Surrogate-model predictions

{"compound": "P-31c Ti3O(0001) on Fm-3m ScS(100)", "method": "surrogate r²SCAN+rVV10", "W_sep [J/m²]": 2.3}
{"compound": "SrMg2Bi2(0001) with a Ru(0001) overlayer", "method": "surrogate r²SCAN+rVV10", "remark": "this method failed a lab check: work of separation", "W_sep [J/m²]": 2.2}
{"compound": "P63/mmc RhTe(10-10) on Pm-3m ScPd3(110)", "method": "surrogate r²SCAN+rVV10", "W_sep [J/m²]": 2.5}
{"compound": "trigonal Si3N4(10-10) with a NdRhO3(001) overlayer", "method": "surrogate r²SCAN+rVV10", "W_sep [J/m²]": 4}
{"compound": "SrGa4O7(100) with a Re(0001) overlayer", "method": "surrogate r²SCAN+rVV10", "remark": "this method failed a lab check: work of separation", "W_sep [J/m²]": 2.6}
{"compound": "BaMg2As2(0001) with a GaAs(110) overlayer", "method": "surrogate r²SCAN+rVV10", "W_sep [J/m²]": 0.7}
{"compound": "LiBr(110) with a HfO2(010) [Pbca] overlayer", "method": "surrogate r²SCAN+rVV10", "W_sep [J/m²]": 1.4}
{"compound": "KNbO3(010) with an In(110) overlayer", "method": "surrogate r²SCAN+rVV10", "remark": "this method failed a lab check: work of separation", "W_sep [J/m²]": 0.6}
{"compound": "Mg(0001) on top of La-terminated X1 oxyorthosilicate-type La2SiO5(010)", "method": "surrogate r²SCAN+rVV10", "remark": "this method failed a lab check: a work of adhesion's change between two substrates", "W_sep [J/m²]": 0.8}
{"compound": "I41/amd Sn(100) on P6/mmm MgB2(10-11)", "method": "surrogate r²SCAN+rVV10", "W_sep [J/m²]": 1.4}
{"compound": "Cr(100) with a Mo3Al2C(100) overlayer", "method": "surrogate r²SCAN+rVV10", "W_sep [J/m²]": 4.9}
{"compound": "MoSi2(110) with a fcc Co(100) overlayer", "method": "surrogate r²SCAN+rVV10", "W_sep [J/m²]": 4.2}